Estimates, from a fitted model

For each compound: ML-estimated lattice constant c [Å]; ML-estimated melting point [K]; ML-estimated thermal conductivity [W/m·K]
Gd2 N2 O2 Ru1 [#164] = 9.28, 1830, 5.3
Br2 C2 Ca1 O2 [#161] = 12.25, 672, 1.95
Br1 Na5 Nd4 O16 Si4 [#82] = 6.36, 1677, 1.63
Mn1.72Zn0.43Ir5B2 [#127] = 3.417, 1751, 11.9
Cu3 La1 O7 P1 [#174] = 6.70, 1602, 2.39
Ge1 N1 Nb2 [#194] = 12.47, 2064, 28.8
I3 Nb1 O1 [#136] = 6.84, 721, 0.79
Co1 F6 Rb1 [#148] = 9.04, 458, 1.46